According to ML-r²SCAN, IrSi on AlN(10-10) has an interface energy of 2.16 J m-2.
According to ML-r²SCAN, lead in gold at 600 K has a GB segregation free energy of -0.47 eV.
At the ML-r²SCAN level, a-Al2O3-SiO2-HfO2 (32.5 mol% SiO2 and 4.9 mol% HfO2, balance Al2O3) (remark: a learned potential made the glass) shows an εs of 7.8.
At the ML-r²SCAN level, the (201) surface of Sc8Mn8Ge8WC3 (space group Pbam) shows a r²SCAN adsorption energy of S of -3.08 eV.
According to ML-HSE06, K3Pd2US6 (space group C2/m) has an estimated band gap Eg of 1.63 eV.
According to ML-r2SCAN+rVV10 with HSE06 band edges, tetragonal SnO(001)/cubic CdS(100) has a valence band lineup (SnO measured from CdS) of 1.31 eV.
According to ML-RPBE, a (001) slab of Ni5Si2B (space group I4/mcm, No. 140) has a CO adsorption energy using the revised PBE functional of Hammer, Hansen and Nørskov of -1.05 eV.
According to ML-HSE06, Ca2SbMnO6 (space group P-1, No. 2) has an estimated band gap Eg of 2.64 eV.
At the ML-r2SCAN with HSE06's shift level, amorphous Ta53Ge47 oxide (remark: a learned potential made the glass; this method failed a lab check) shows an estimated band gap energy by the Tauc method of 4.98 eV.
At the ML-r2SCAN+rVV10 level, amorphous HfO2-doped Ga2O3 (9.5 mol% HfO2) (remark: a learned potential made the glass) shows an elastic modulus (E) of 120 GPa.
At the ML-r2SCAN+rVV10 level, a-SiO2-GeO2-B2O3 (molar ratio 47.7:36:16.3) (remark: a learned potential made the glass) shows an elastic modulus (E) of 45.6 GPa.
According to an ML model of the study of a defect (r2SCAN, against HSE06's band edges), interstitial P in SrPbSeIF (space group P4/nmm, No. 129) (remark: further charges may be stable) has a defect formation energy (DFE) with EF at the center of the band gap, under defect-favoring growth conditions of 2.51 eV.